Read every value below as a machine-learned estimate of what the stated method would give, not as a calculation or measurement. Some random noise has been added.

When a single Mg atom replacing Si sitting between the Ti5Sn3 film and the Si(001) surface (remark: an idealized interface) is treated with surrogate r2SCAN, the best-site segregation energy is about -3.0 eV.
System: CoAl(110) on Ta-ended TaN(10-11) (tungsten carbide structure) with a sheet density of 6.7e14 Mg atoms per cm² between them (remark: this method has passed no lab check, and failed one on pairs that react); functional: surrogate r2SCAN+rVV10; relaxed separation energy per unit area: 2.0 J/m².
If surrogate r2SCAN is used for Os(0001) on MnP-type NiGe(111) with F impurities at 1.2e15 cm⁻² trapped beneath the film (remark: not checked against measurements), the resulting work of adhesion (energy per area to part the interface into relaxed surfaces, leaving the impurity where the energy is lower) is 1.00 J/m².
What does surrogate r2SCAN give for the relaxed separation energy per unit area of a film of Os(0001) on C-ended WC(0001) (tungsten carbide structure) with Ti impurities at 4.6e14 cm⁻² at the interface (remark: not checked against measurements)? 2.3 J/m².
The predicted neutral-state binding energy for the Na_Si substitutional defect immediately neighbouring Ba on the Si sublattice in SiGe, ordered as zinc blende (the real alloy is random), using surrogate HSE06, is about 1.6 eV.
The surrogate HSE06 result for the pairwise binding energy of an added Ag atom on top of the layer and the Sb_Mo substitutional defect on neighbouring sites in monolayer MoSe2 (remark: all defects neutral) is 1.6 eV.
The relaxed separation work (lower of the values for leaving the impurity on the film or on the substrate) that surrogate r2SCAN+rVV10 assigns to Cu(001) on V2C(111) (ζ-Fe2N structure) with 0.43 ML of B trapped beneath the film (remark: this method has passed no lab check, and failed one on pairs that react) is 3.51 J/m2.
If surrogate HSE06 is used for a complex of an extra Mn atom between lattice sites and a substitutional Se atom at nearest-neighbour separation in diamond, the resulting pairing energy (isolated neutral defects minus neutral pair, positive if bound) is 0.9 eV.
Surrogate r2SCAN predicts the film-substrate work of separation (including relaxation, with the impurity remaining on the surface where it is more stable) for the Sb(0001)/AlN(11-20) (wurtzite structure) interface after the addition of S at an areal density of 4.7 nm^-2 (remark: not checked against measurements) to be about 0.1 J/m².
Result for an interface between PtGe and Si(111) containing substitutional S on the Si site (remark: an idealized interface), surrogate r2SCAN level, dopant segregation energy (positive if the dopant prefers the semiconductor interior to every interface site): -1.37 eV.
[surrogate r2SCAN+rVV10] The work of separation after relaxation for Co(0001) on WSi2(001) (molybdenum disilicide structure) with S at 11.4 atoms per nm² trapped beneath the film (remark: this method has passed no lab check, and failed one on pairs that react) is 0.9 J/m².
Applied to Nb(110)/matlockite-type LaOCl(001) with 8.9e14 atoms/cm² of Cl between film and substrate (remark: not checked against measurements), surrogate r2SCAN gives the interfacial work of separation (both surfaces relaxed, impurity retained by the one that binds it more strongly) as 0.01 J/m2.
